Estimates, from a fitted model

Columns: ML-estimated enthalpy of formation from the elements [eV per atom]; ML-estimated hardness [GPa]; ML-estimated polycrystalline bulk modulus [gigapascals]; ML-estimated mean atomic volume [Å³]
SFe2O4 (#227), -1.5 4.2 80 12.35
MgSi, -0.10 4.9 61 19.13
YbPrTm6Te9Se3, -1.6 2.1 50 30.3
Nb3Rh0.72Au0.28, -0.23 6.9 220 17.05
YOBr, -3.3 2.9 43 20.2
MgIn2Ni, -0.25 3.2 75 18.89
NaAs, -0.40 1.7 26 24.3
Hf2V2CuCN8, -0.8 9 140 12.29